Estimates, from a fitted model

# ML-estimated formation enthalpy [eV per atom]; ML-estimated atomic volume [Å³]; ML-estimated melting point [kelvin]; ML-estimated thermal conductivity [W/(m K)]; ML-estimated shear modulus [GPa]
PbMn2O4, -1.8 12.25 1500 1.95 49.9
MgSi₂Pd, -0.42 15.99 1300 20.9 55
FN₆, 0.35 13.55 210 1.99 4.64
Ag₃AsSe₄, -0.11 24.7 820 0.371 11.5
AlGe₃, -0.04 19.51 740 27.0 37.8
Li₂BeCl₄ (R3̄), -2.0 20.2 630 1.67 9.7
Al21Li8, -0.12 16.80 930 101 36.0
La4Pb3S3O10, -2.5 17.48 1500 1.56 36.6
KSe₄, -0.44 30.2 590 0.81 7.3
Sr₂CuSi₂O₇, -2.9 13.82 1800 3.29 44.8
Ba₆Gd₄Al₂₃ (C2/m), -0.39 23.9 1500 14.3 39.9
SiAu₂, -0.05 16.72 990 26.5 30.6
Cr₅Bi₃, 0.08 19.35 1200 2.64 31.0
Li2N2, -0.33 9.28 860 26.5 36.8
Zr0.99Ti0.01C0.99 (Fm-3m), -1.1 13.20 3700 33.6 169
K₂WF₆, -2.9 15.55 920 2.01 15.8
Na₆Al₄O₉ (P1̄), -2.8 12.48 1600 4.07 39.5
Ir₃Fe₂, -0.08 13.36 2000 29.9 150
BeC₄F₆, -1.6 12.57 420 2.55 5.8
YF2, -3.7 14.71 1500 10.0 37.9
Ni₀.₈₇₄₂Mo₀.₀₅₅₈Se, -0.38 16.73 1200 5.7 34.5
TiIr₇O₁₆, -1.1 10.66 1800 47.3 96
GdO, -3.1 14.79 2800 16.0 82
Ag2Rh5, 0.14 14.58 1600 72 87